Machine-learning estimates for materials that may not exist

With ML-r²SCAN, we obtain for monoclinic Sm$_{8}$GaNi$_{8}$Ge$_{7}$ (Pm) an intrinsic resistivity at 300 K of 105 micro-ohm cm.
Calculations on the Cu(Be) alloy at 500 K with ML-r²SCAN yield a grain-boundary segregation free energy ΔG$_{seg}$ of -0.4 eV.
With ML-r²SCAN, we obtain for hexagonal hafnium diboride (P6/mmm) an intrinsic resistivity at 300 K of 5 micro-ohm cm.
Calculations on the interface of InP$_{0.875}$As$_{0.125}$ with In$_{0.625}$Al$_{0.375}$As$_{0.375}$P$_{0.625}$ (substrate: In$_{0.6875}$Al$_{0.3125}$P(110)) with ML-HSE06 with spin–orbit coupling (remark: this method failed a lab check) yield a valence band offset E$_{v}$(InAs$_{0.125}$P$_{0.875}$) − E$_{v}$(In$_{0.625}$Al$_{0.375}$As$_{0.375}$P$_{0.625}$) of 0.2 eV.
With ML-r²SCAN, we obtain for BiSc6S4 (P63/mmc) a modulus of elasticity in shear of 47 GPa.
Calculations on tetragonal La$_{4}$ScAl$_{5}$ (P4/mmm) with ML-r²SCAN yield a plasma frequency ω$_{p}$ of 3.0 eV.
With ML-G0W0 with spin-orbit coupling, we obtain for monoclinic Cu$_{5}$Ni$_{2}$Ag$_{2}$BO$_{7}$ (P2$_{1}$/c) an estimated band gap of 1.3 eV.
Calculations on substitutional nickel on the phosphorus site in cubic platinum diphosphide (Pa-3) with ML-r2SCAN with HSE06 band edges (remark: further charges may be stable) yield a transition level ε(0/-) measured from the VBM of 0.5 eV.
With ML-r²SCAN, we obtain for Ta3Mo (Immm) a bulk modulus B$_{0}$ of 219 GPa.
Calculations on the interface of Ge$_{0.25}$Si$_{0.75}$ with In$_{0.1875}$Ga$_{0.8125}$As$_{0.9375}$P$_{0.0625}$ (substrate: GaAs(001)) with ML-HSE06 with spin–orbit coupling (remark: this method failed a lab check) yield a conduction band offset E$_{c}$(In$_{0.1875}$Ga$_{0.8125}$As$_{0.9375}$P$_{0.0625}$) − E$_{c}$(Si$_{0.75}$Ge$_{0.25}$) of 0.3 eV.
Calculations on bilayer Cu2I(OH)3 with ML-r2SCAN+rVV10 (remark: this method failed a lab check) yield a work of separation of 0.61 J/m^2.
Calculations on cubic Au (111)/hexagonal SrAgP (0001) with ML-r2SCAN+rVV10 with HSE06 band edges (remark: this method failed a lab check) yield an electron barrier height of 1.1 eV.
Calculations on hexagonal Nb$_{5}$N$_{6}$ (10-10) on top of monoclinic Cu$_{6}$Sn$_{5}$ (100) with ML-r2SCAN+rVV10 (remark: this method failed a lab check) yield a work of separation of 2.6 J/m^2.
With ML-r2SCAN with HSE06 band edges, we obtain for barium on the zirconium site in monoclinic BaZrSi$_{2}$O$_{7}$ (C2) (in the growth that favours it most) (remark: further charges may be stable) a formation energy (E$_{F}$ = E$_{g}$/2) of 2.3 eV.
With ML-r²SCAN, we obtain for the amorphous HfSiO$_{4}$/LaAu interface (remark: a learned potential made the glass; this method failed a lab check) an effective work function (EWF) of 3.8 eV.
With ML-r2SCAN+rVV10, we obtain for orthorhombic sodium tetrabromogallate (Pnma) a hole eff. mass of 3.2 m₀.